Estimated by a model fitted to DFT

[ML-predicted r2SCAN+rVV10] P-3m1 Co2AlSi2(11-20) on Fm-3m Au(110): separation work = 2.61 J m-2
[ML-predicted r2SCAN+rVV10] trigonal MgBr2(0001)/cubic SiC2N4(110): separation work = 0.11 J m-2